# Properties predicted by machine learning for known or invented materials (not simulated directly)

Ge41Te59 glass by an ML model of a learned potential -> mass density ρ_m 5.44 g/cm³
V3Se4 (P63/m) by ML-r2SCAN, quasi-harmonic to first order -> mean linear thermal expansion coefficient at room temperature from r2SCAN 13.4 ×10⁻⁶ K⁻¹
TcSrB2ClO7 (P21/c, #14) by ML-r2SCAN+rVV10 -> formation energy per atom -2.33 eV atom⁻¹
GaAs (2L) by ML-r2SCAN+rVV10 (remark: this method failed a lab check) -> work of separation W_sep 0.336 J/m2
PdAuAl (Cm) by ML-DFT (r2SCAN) -> bulk modulus B_0 158 GPa
75.8HfO2-18.6Sc2O3-5.6La2O3 glass (mol%) by ML-r2SCAN with HSE06's shift (remark: a learned potential made the glass; this method failed a lab check) -> predicted Tauc band gap 5.47 eV
Ca-terminated CaZrO3(010)/Ni(001) interface by ML-r2SCAN+rVV10 with HSE06 band edges -> n-type SBH 2.06 eV
Ge23S57Po20 glass by ML-r2SCAN+D3 (remark: a learned potential made the glass) -> formation energy -0.17 eV atom⁻¹
RhTe2 contact to 1L BiOI by ML-r2SCAN+rVV10 with HSE06 band edges (remark: this method failed a lab check) -> n-type SBH 0.19 eV
V4Cu3FrY2 (P-4m2, #115) by ML-DFT (r2SCAN) -> bulk modulus B_0 51.4 GPa
AlCrTaGe (F-43m, #216) by ML-r2SCAN, quasi-harmonic to first order -> mean linear thermal expansion coefficient at room temperature from r2SCAN 11.3 ×10⁻⁶ K⁻¹
Au7Mg12Ba2 (P-6, #174) by ML-DFT (r2SCAN) -> elastic shear modulus 18.6 GPa
ordered In0.1Ga0.4Al0.5Sb0.8As0.2 (P2, #3) by ML-GW (G0W0 from HSE06) -> predicted band gap E_g 1.55 eV
AlAuAg (F-43m, #216) by ML-DFT (r2SCAN) -> bulk modulus B_0 109 GPa
La4CuGaAs2F2 (P63/mmc) by ML-DFT (r2SCAN) -> bulk modulus B_0 74 GPa
Si0.64La0.36O1.257N0.375 glass by ML-hybrid DFT (HSE06) (remark: a learned potential made the glass) -> predicted band gap including tail states 4.53 eV
BaTiO3/LaScO3 on YScO3(001) by an ML model of a dielectric-dependent hybrid + spin-orbit coupling (remark: this method failed a lab check) -> valence band offset ΔE_v (positive if lower in LaScO3) 0.25 eV
TlNaP2Se2N2 (Pnma, #62) by ML-SCAN -> formation energy per atom -0.37 eV atom⁻¹
Sr6AsBrN2Cl2 (C2/m, #12) by ML-r2SCAN+rVV10 -> effective mass of electrons 0.52 m_0
Hf(0001) on Si3N4(0001) (α-silicon nitride structure) by ML-r2SCAN+rVV10 with HSE06 band edges -> n-type SBH 3.46 eV
C13H20O4 (C2), H and C on each other's sites, charge: 0 by ML-DFT (r2SCAN) -> E_f (close antisite pair) 0.57 eV
amorphous La0.9Tm0.1O1.5/AlGaAs2 interface by ML-r2SCAN with hybrid band edges (remark: a learned potential made the glass; this method failed a lab check; 4f levels left out) -> CBO (La0.9Tm0.1O1.5 relative to AlGaAs2) 1.26 eV
Al3Na (R-3m, #166) by ML-DFT (r2SCAN) -> formation energy per atom 0.04 eV atom⁻¹
Ba6Cs2Si2S3O6(02-21) surface (R3c, #161) by ML-r2SCAN+rVV10 -> ionization potential 2.20 eV